Machine-learning estimates, not calculations

compound, space group, case, method, remark, result
CaF2, Fm-3m, S at a site normally held by F adjacent to Ga on the F sublattice, ML-predicted HSE06, shallow levels aren't counted, -1/-2 charge-state transition energy above the VBM 6.76 eV
4H-SiC, -, single Zn atom replacing Si immediately neighbouring a single Be atom replacing C, ML-HSE06, shallow levels aren't counted, E(+1/0) − E_VBM 0.28 eV
wurtzite GaN, -, Cl_i defect adjacent to one Cr atom in an interstitial position, surrogate HSE06, shallow levels aren't counted, transition level above valence band (+3/+2) 1.05 eV
diamond, -, nearest-neighbour configuration of the Sr-on-C substitution and a single Ge atom replacing C, ML-predicted HSE06, shallow levels aren't counted, E(0/-1) − E_VBM 4.15 eV
monoclinic HfO2, -, single Mg atom replacing Hf adjacent to one Lu atom in place of a host Hf atom, ML-HSE06, shallow levels aren't counted, transition level for 0/-1 relative to the VBM 0.94 eV
zinc-blende GaP, -, complex of interstitial F and a Mn atom at an interstitial site, ML-predicted HSE06, shallow levels aren't counted, energy of the +1/0 transition above the valence band top 0.81 eV
2H-AlN, -, K_Al-H_i complex, ML-predicted HSE06, shallow levels aren't counted, thermodynamic charge transition level (+2/+1) from the valence band 0.11 eV
alpha-Al2O3, R-3c, Cd_Al-Hf_Al pair, ML-estimated HSE06, shallow levels aren't counted, E(+2/+1) − E_VBM 0.12 eV
hexagonal La2O3, P-3m1, nearest-neighbor pair of a Mn_i interstitial and tin on the lanthanum site, surrogate HSE06, shallow levels aren't counted, E(+6/+5) − E_VBM 0.71 eV
alpha-quartz SiO2, -, C on O's site next to Y on Si's site, estimated HSE06, shallow levels aren't counted, location of ε(-2/-3) above the valence band edge 6.15 eV
zinc-blende GaAs, F-43m, "nearest-neighbor pair of an extra, interstitial nickel atom and substitutional magnesium on the gallium sublattice", ML-estimated HSE06, shallow levels aren't counted, "0/-1 level, VBM-referenced 0.55 eV"
2H-MoS2, -, Ni on Mo's site next to Si on S's site, ML-predicted HSE06, shallow levels aren't counted, location of ε(0/-1) above the valence band edge 0.58 eV